Machine-learning estimates, not calculations

* Pm-3m cobalt aluminide (110) on a P6_3/mmc dihafnium sulfide (0001) substrate: ML-predicted r²SCAN+rVV10 work of separation 4.17 J/m²
* P63/mmc Ti2GaN(0001) on R-3 ZnGeO3(0001): ML-predicted r²SCAN+rVV10 (remark: this method failed a lab check: work of separation) work of separation 2.65 J/m²
* Pm-3m ZrRh3(110) on a Pnma antimony selenide (101) substrate: ML-predicted r²SCAN+rVV10 (remark: this method failed a lab check: work of separation) work of separation 2.55 J/m²
* P63/mmc AuSn(0001) on Fm-3m TiC(100): ML-predicted r²SCAN+rVV10 work of separation 1.92 J/m²
* Pm-3m YPt3(100) on an I4/mcm dinickel boride (101) substrate: ML-predicted r²SCAN+rVV10 work of separation 4.05 J/m²
* Pm-3m Ti3AlC(110) on an I4_1/amd thorium tetrachloride (001) substrate: ML-predicted r²SCAN+rVV10 (remark: this method failed a lab check: work of separation) work of separation 1.62 J/m²
* Fm-3m cesium hexafluorogermanate (110) on a Fm-3m potassium selenide (110) substrate: ML-predicted r²SCAN+rVV10 work of separation 0.24 J/m²
* Pm-3m TbHg(110) on P2/c InNbO4(110): ML-predicted r²SCAN+rVV10 (remark: this method failed a lab check: work of separation) work of separation 2.68 J/m²
* Pm-3m VIr3(111) on a Fm-3m silver(111) substrate: ML-predicted r²SCAN+rVV10 work of separation 2.96 J/m²
* Fd-3m germanium(110) on a Fm-3m rubidium oxide (110) substrate: ML-predicted r²SCAN+rVV10 work of separation 1.14 J/m²
* R-3m KErTe2(10-14) on F-43m ScPtSb(110): ML-predicted r²SCAN+rVV10 work of separation 0.92 J/m²
* Pm-3m praseodymium hexaboride (111) on a P-6m2 tantalum nitride (11-20) substrate: ML-predicted r²SCAN+rVV10 work of separation 3.07 J/m²
* P6_3/mmc Pm(0001) on a P2_13 iron monosilicide (100) substrate: ML-predicted r²SCAN+rVV10 (remark: this method failed a lab check: work of separation) work of separation 3.51 J/m²
* Pm-3m YMg(100) on a Fm-3m Co2MnSi(211) substrate: ML-predicted r²SCAN+rVV10 work of separation 3.39 J/m²
* Fd-3m TiW(100) [bcc (100)] on a Fm-3m rhodium(111) substrate: ML-predicted r²SCAN+rVV10 work of separation 5.36 J/m²
* Pm-3m NbRh3(111) on a Fm-3m triiron silicide (100) substrate: ML-predicted r²SCAN+rVV10 work of separation 4.46 J/m²